Estimates for ideal, clean interfaces

Crystal	Functional	Remark	Work of separation [J/m²]
hexagonal Nd(0001)/cubic YPt2(111) junction	ML-estimated r²SCAN+rVV10	-	3.14
cubic HfW2(100)/rhombohedral Sb(0001) junction	ML-estimated r²SCAN+rVV10	-	2.87
Pm-3m YMg(100) on P-3m1 Er2O2Se(01-11)	ML-estimated r²SCAN+rVV10	this method failed a lab check: work of separation	1.81
tetragonal CdZnTe2(100) [zincblende (110)]/orthorhombic Ba5Sb4(201) junction	ML-estimated r²SCAN+rVV10	-	0.92